- amorphous Ta–Si–O–N (19.8 at.% Ta, 13.7 at.% Si, 45.9 at.% O and 20.6 at.% N): an ML model of a learned potential density (d) 5.6 g/cm3
- intermetallic ThZn$_{2}$ in P6/mmm, no. 191: ML-r2SCAN elastic shear modulus 42 GPa
- Pt(001) on YF3(010) (β-YF3 structure): ML-r2SCAN+rVV10 (remark: this method failed a lab check) ideal work of separation 0.4 J/m²
- silver indium sulfide AgIn$_{3}$S$_{4}$ in P4$_{2}$/m, no. 84, neutral missing sulfur atom, S-rich regime: ML-r2SCAN formation energy E$_{f}$ 2.0 eV
- intermetallic Ca$_{5}$YAu$_{6}$ in Immm, no. 71, (116) slab: ML-r2SCAN electron work function 2.9 eV
- copper indium manganese oxide Cu$_{2}$InMnO$_{6}$ in P6$_{3}$/m, no. 176: ML-r2SCAN+rVV10 predicted electronic band gap 0.0 eV
- P6$_{3}$/mmc Be (0001) on top of I4/mmm Ba$_{2}$ZrO$_{4}$ (001): ML-r2SCAN+rVV10 with HSE06 band edges (remark: this method failed a lab check) barrier height Φ$_{Bn}$ 2.1 eV
- calcium selenide in F-43m, no. 216, selenium interstitial: ML-r2SCAN+rVV10 with HSE06 band edges (remark: further charges may be stable) E(1+/0) - E$_{VBM}$ 0.6 eV